ML-r²SCAN gives a dilute Sn solute in V (Im-3m) a heat of solution from its element of -0.5 eV.

ML-r2SCAN+rVV10 gives amorphous Co46Ti29Zr25 oxide (remark: a learned potential made the glass) a Young's modulus of 118 GPa.

an ML model of a dielectric-dependent hybrid + spin-orbit coupling gives the SrSnO₃/BaₓSr₁₋ₓTiO₃ (x = 0.5) heterojunction, (001) orientation, at the in-plane lattice constant of LaScO₃ (remark: this method failed a lab check) a hole barrier from the first layer into the second of -1.0 eV.

ML-r²SCAN predicts that one aluminum and one gallium atom with their lattice sites swapped in Al₂GaCo₅B₂ (No. 127) (charge: 0) has an energy to exchange two nearby atoms of 0.4 eV.

ML-r²SCAN predicts that the (010) face of TaY₂C₂ (No. 5) has a work function of 3.0 eV.

ML-r2SCAN+rVV10 gives non-crystalline Ag₁₂S₅₇Se₁₁Te₂₀ (remark: a learned potential made the glass) a density of 4.2 g/cm³.

ML-r²SCAN predicts that V3Sb(PO4)6 (R3) (remark: without LO-TO splitting) has a highest zone-center phonon of 1255 cm-1.

ML-r²SCAN gives Ag₇Nb₈NaGe₈O₄₀ (No. 15) an electron effective mass of 1.6 m_e.

ML-r²SCAN gives BiSrBaLiSe (No. 186) an estimated band gap of 1.1 eV.

an ML model of a learned potential gives non-crystalline Ga₁₄Ge₁₅Se₁₀Te₆₁ a density of 5.2 g/cm³.

ML-r²SCAN predicts that Ti₆Sc₂CuN₇ (No. 212) has a plasma energy in r2SCAN of 2.8 eV.

ML-r2SCAN with hybrid band edges gives an a-Ta₀.₉Tb₀.₁O₂.₄/GaN gate stack (remark: a learned potential made the glass; this method failed a lab check; 4f levels left out) an electron barrier of 1.3 eV.

ML-r2SCAN+rVV10 predicts that the (011̄2) face of Ge₅O₂₅As₆ (No. 148) has a surface energy of 1.1 J/m2.

ML-r2SCAN+rVV10 with HSE06 band edges predicts that Ac₂O₃(0001) deposited on Tm₂O₃(110) (remark: 4f levels left out) has a valence offset (film less substrate) of 0.5 eV.

ML-r2SCAN, quasi-harmonic to first order gives AlLaSi₂ (No. 187) a mean linear thermal expansion at 300 K by r2SCAN of 13 10⁻⁶/K.

ML-r2SCAN+rVV10 predicts that rhombohedral GeTe(112̄0) on a Sr₃Ti₂O₇(001) substrate (remark: this method failed a lab check) has a work of separation of 0.5 J/m².